Neural-network predictions for materials that may not exist.

When In6ScLaAs4P4 in #84 (at 300 K) is calculated with ML-DFT-r2SCAN, the isotopically pure κ_ph is 3.4 W/(m K).
When bilayer NbC4O4F(H2O)2 is calculated with ML-r2SCAN+rVV10 (remark: this method failed a lab check), the work of separation W_sep is 0.362 J/m2.
When Sc3Ca2Cl3O3F4 in #7 is calculated with ML-DFT-r2SCAN, the enthalpy of formation is -3.63 eV/atom.
We ran ML-DFT-r2SCAN on a-Si0.82Sc0.1Al0.08O1.91 (remark: a learned potential made the glass) and found that its E_form is -2.99 eV/atom.